Estimates for ideal, clean interfaces

formula  method  remark  W_sep [J/m2]
LaTe(100) on top of Pm(0001)  ML-r2SCAN+rVV10  -  1.36
TiIr3(100) on top of PdHg(111)  ML-r2SCAN+rVV10  -  3.64
CuAu(101) on top of CaSnO3(001)  ML-r2SCAN+rVV10  this method failed a lab check: a work of adhesion's change between two substrates  1.19
TbNiSb(110) on top of CaCN2(01-12)  ML-r2SCAN+rVV10  -  0.88
SiO2(001) [I-42d] on top of BaSiF6(10-10)  ML-r2SCAN+rVV10  -  1.35
Cr(100) on top of NaYS2(0001)  ML-r2SCAN+rVV10  this method failed a lab check: work of separation  0.45
hexagonal GaN(0001)A on top of LiRhO2(0001)  ML-r2SCAN+rVV10  -  2.38
P63/mmc Be(0001) on Pmmn Ag3Sn(100)  ML-r2SCAN+rVV10  -  1.92
Ta(110) on top of Ga-ended Ti2GaC(0001)  ML-r2SCAN+rVV10  this method has passed no lab check, and failed one on pairs that react  4.26
InGaP2(100) [zincblende (110)] on top of CaZn2P2(10-11)  ML-r2SCAN+rVV10  -  0.55
I4/mcm Ta2B(101) on F-43m SiC(110)  ML-r2SCAN+rVV10  this method failed a lab check: work of separation  3.82
F-43m CdS(110) on Pnma ScAlO3(100)  ML-r2SCAN+rVV10  -  0.64
Mo3Te4(10-11) on top of NbGe2(10-11)  ML-r2SCAN+rVV10  -  1.17
Al(111) on top of O-ended PdCoO2(0001)  ML-r2SCAN+rVV10  this method has passed no lab check, and failed one on pairs that react  4.59
hexagonal La(0001) on top of NiAs(10-10)  ML-r2SCAN+rVV10  -  2.88
Pm-3m LaCd(100) on Im-3m Na(100)  ML-r2SCAN+rVV10  -  0.81
Fe4N(100) on top of NbAs(001)  ML-r2SCAN+rVV10  -  4.57
R-3m RbNdS2(10-14) on Cmc21 BaMgF4(010)  ML-r2SCAN+rVV10  -  0.66
RuAl(110) on top of N-ended MoN(11−20)  ML-r2SCAN+rVV10  this method has passed no lab check, and failed one on pairs that react  2.65
Ac(100) on top of ZrTe2(0001)  ML-r2SCAN+rVV10  -  1.61
Pm-3m SrTl(100) on Fd-3m PrPt2(100)  ML-r2SCAN+rVV10  -  2.38
Ag(001) on top of Si-ended Ti3SiC2(0001)  ML-r2SCAN+rVV10  this method has passed no lab check, and failed one on pairs that react  2.25
ZrSiS(001) on top of SmRh(100)  ML-r2SCAN+rVV10  -  2.51
YPt3(110) on top of BeTe(100)  ML-r2SCAN+rVV10  this method failed a lab check: work of separation  2.56
Al4CO4(110) on top of BeO(0001)A  ML-r2SCAN+rVV10  -  1.74
TiH2(112) on top of Nb(110)  ML-r2SCAN+rVV10  -  2.92
NbPd3(101) on top of ZrW2(111)  ML-r2SCAN+rVV10  -  5.46
Nb3S4(11-20) on top of Al(110)  ML-r2SCAN+rVV10  -  0.97
TaB2(10-12) on top of AuSn(0001)  ML-r2SCAN+rVV10  -  2.87
V(100) on top of SrHfO3(010)  ML-r2SCAN+rVV10  this method failed a lab check: work of separation  2.56
LaRh2(100) on top of Cu2CdSiTe4(001)  ML-r2SCAN+rVV10  this method failed a lab check: work of separation  1.72
P-3m1 Ag2F(10-10) on Pbam Bi2Al4O9(010)  ML-r2SCAN+rVV10  this method failed a lab check: work of separation  0.62